# Learned estimates of DFT results for real and hypothetical materials (not first-principles results)

Q: What does ML-r²SCAN give for Ba2 O8 Pb3 (C2/m)?
A: The conduction-band effective mass is 0.40 m_0.

Task: estimate the ML-r²SCAN result for Bi3 O14 Sr1 Ta3 (Pm).
Answer: conduction-band effective mass 1.15 m_0

Task: estimate the ML-r2SCAN+U result for Cs2 F6 Li1 Mo1 (Fm-3m).
Answer: conduction-band effective mass 7.7 m_0

Task: estimate the ML-r2SCAN+U result for B1 Na1 O14 S4 (P2_1/c).
Answer: conduction-band effective mass 0.68 m_0

Task: estimate the ML-r2SCAN+U result for F8 Na3 W1 (C2/c).
Answer: conduction-band effective mass 11.8 m_0

Task: estimate the ML-r²SCAN result for Ag2 Ca1 Hf1 O4 (C2/m).
Answer: conduction-band effective mass 0.64 m_0

Task: estimate the ML-r2SCAN+U result for Tutton salt Tl2Co(SeO4)2·6H2O.
Answer: conduction-band effective mass 1.45 m_0

Q: What does ML-r²SCAN give for BaHfF6 (barium hexafluorohafnate) (Fm-3m)?
A: The conduction-band effective mass is 0.61 m_0.

Task: estimate the ML-HSE06 with spin-orbit coupling where it matters, over all directions result for Ca1 Se4 Y2 (Cmcm) (carriers: electrons).
Answer: conduction-band effective mass 0.53 m_0

Task: estimate the ML-HSE06 + spin-orbit coupling result for PdSe (palladium(II) selenide) (P4_2/m).
Answer: conduction-band effective mass 0.34 m_0

Task: estimate the ML-r²SCAN result for NbAgSn7RuW8O35 (P-1).
Answer: conduction-band effective mass 6.0 m_0

Q: What does ML-r²SCAN give for Li3 S2 (R-3)?
A: The conduction-band effective mass is 0.79 m_0.

Task: estimate the ML-r²SCAN result for Ba3 Mo1 N4 (Pbca).
Answer: conduction-band effective mass 1.37 m_0

Q: What does ML-r²SCAN give for KRb2Sc15S24 (P-4n2)?
A: The conduction-band effective mass is 0.85 m_0.

Task: estimate the ML-r²SCAN result for As2 Ni1 Rb2 (Cmcm).
Answer: conduction-band effective mass 0.72 m_0

Q: What does ML-r²SCAN give for RaSc(BO3)F2 (P-1)?
A: The conduction-band effective mass is 5.8 m_0.